Estimated by a model fitted to DFT

| Compound | Theory | Remark | Work of separation [J/m²] |
|---|---|---|---|
| monoclinic ZnWO4(110) covered by trigonal SiTe2(0001) | ML-r2SCAN+rVV10 | this method failed a lab check: work of separation | 0.37 |
| cubic GaP(110) covered by cubic Ir2P(100) | ML-r2SCAN+rVV10 | this method failed a lab check: work of separation | 4.17 |
| tetragonal Ba2Nb5O9(001) covered by cubic Co2MnSn(100) | ML-r2SCAN+rVV10 | - | 2.89 |
| tetragonal MoSi2(101) covered by cubic ScAl3(100) | ML-r2SCAN+rVV10 | - | 2.79 |
| cubic ScF3(110) covered by cubic Mo3Al2C(110) | ML-r2SCAN+rVV10 | this method failed a lab check: work of separation | 0.98 |
| hexagonal TiB2(10-11) covered by tetragonal VNi3(101) | ML-r2SCAN+rVV10 | - | 4.66 |
| cubic Cu(111) covered by hexagonal NdGa2(10-11) | ML-r2SCAN+rVV10 | - | 2.53 |
| orthorhombic SnS(100) covered by cubic ScPtSb(110) | ML-r2SCAN+rVV10 | - | 0.99 |
| P6/mmm LaZn5(10-10) on I4/mcm Mo2B(211) | ML-r2SCAN+rVV10 | - | 3.21 |
| cubic Pd(100) covered by hexagonal LaCu2(10-11) | ML-r2SCAN+rVV10 | - | 3.94 |
| cubic HoTl(100) covered by orthorhombic CoGe2(111) | ML-r2SCAN+rVV10 | - | 3.1 |
| P63/mmc Mg(10-10) on Fm-3m Cu(111) | ML-r2SCAN+rVV10 | - | 2.3 |
| cubic SrMg(110) covered by orthorhombic Pd3Te2(010) | ML-r2SCAN+rVV10 | - | 2.2 |
| hexagonal SrAgP(10-12) covered by orthorhombic NiB(010) | ML-r2SCAN+rVV10 | this method failed a lab check: work of separation | 1.72 |
| cubic PdCu3(100) covered by tetragonal Gd2BiO2(101) | ML-r2SCAN+rVV10 | - | 1.66 |
| tetragonal SrHCl(001) covered by orthorhombic CrB(010) | ML-r2SCAN+rVV10 | this method failed a lab check: work of separation | 0.79 |
| Pmmn CuTe(001) on Pnma IrSi(011) | ML-r2SCAN+rVV10 | - | 0.66 |
| cubic YPt3(111) covered by orthorhombic ZrPtGe(101) | ML-r2SCAN+rVV10 | - | 3.4 |
| tetragonal Sr4As2O(001) covered by tetragonal RbAlF4(111) | ML-r2SCAN+rVV10 | - | 0.5 |
| cubic Co2FeAl(100) covered by tetragonal TaAs(001) | ML-r2SCAN+rVV10 | - | 2.78 |
| Cu(001)/Ti-ended 312 MAX-type Ti3SiC2(0001) stack | ML-r2SCAN+rVV10 | this method has passed no lab check, and failed one on pairs that react | 4.29 |
| Cmcm NiB(010) on Fm-3m NiO(100) | ML-r2SCAN+rVV10 | this method failed a lab check: work of separation | 2.16 |
| cubic YNiBi(110) covered by cubic TaN(100) | ML-r2SCAN+rVV10 | this method failed a lab check: work of separation | 1.8 |
| rhombohedral RbHoS2(0001) covered by orthorhombic Fe3Al2Si4(001) | ML-r2SCAN+rVV10 | this method failed a lab check: work of separation | 0.35 |